Ta3V3Si8B4Mo6 (I4mm) by ML-r2SCAN => bulk modulus K 247 GPa
SnVHf (I4/mmm) by ML-r2SCAN => bulk modulus K 114 GPa
PuScK2Te4 (P2/m) by ML-r2SCAN+rVV10 => bulk modulus K 32 GPa
Rb3AlTlInTe6 (R-3m) by ML-r2SCAN+rVV10 => bulk modulus K 30 GPa
MnCaLi3N3 (R-3) by ML-r2SCAN => bulk modulus K 93 GPa
VBi2 (P21/c) by ML-r2SCAN+rVV10 => bulk modulus K 64 GPa
Al17TlSbPd7 (I4mm) by ML-PBEsol => bulk modulus K 105 GPa
RuMoV6 (Amm2) by ML-r2SCAN => bulk modulus K 221 GPa
Ca9CuSr2 (P4/mmm) by ML-r2SCAN => bulk modulus K 17 GPa
Au2Ca3Ge4 (C2/m) by ML-r2SCAN => bulk modulus K 65 GPa
Sc9Zr7SiGe7 (Ibam) by ML-r2SCAN => bulk modulus K 101 GPa
Rh6Ir2Ga2BaO16 (R3) by ML-r2SCAN+rVV10 => bulk modulus K 214 GPa
LaI3 (R-3) by ML-r2SCAN+rVV10 => bulk modulus K 12 GPa
Rh3LaSb2 (C2/m) by ML-r2SCAN => bulk modulus K 136 GPa
Ti3Pt2N2 (R-3m) by ML-r2SCAN => bulk modulus K 235 GPa
Ta2Cr3Si2W (R-3m) by ML-r2SCAN => bulk modulus K 246 GPa
Co2RaP4 (I4/mmm) by ML-r2SCAN => bulk modulus K 108 GPa
InGaRaTe4 (P4/nbm) by ML-r2SCAN+rVV10 => bulk modulus K 24 GPa
MnCo5O12 (C2/m) by ML-r2SCAN+U => bulk modulus K 73 GPa
Sc4CuIr3Pd2 (Fmmm) by ML-r2SCAN => bulk modulus K 158 GPa
Rh6Ga2Zn7Sc15 (F-43m) by ML-r2SCAN => bulk modulus K 103 GPa
GaP3N6 (P212121) by ML-r2SCAN+rVV10 => bulk modulus K 148 GPa
Ag5Ga4Sn (Ama2) by ML-r2SCAN => bulk modulus K 78 GPa
MoInBaKO6 (F-43m) by ML-r2SCAN => bulk modulus K 155 GPa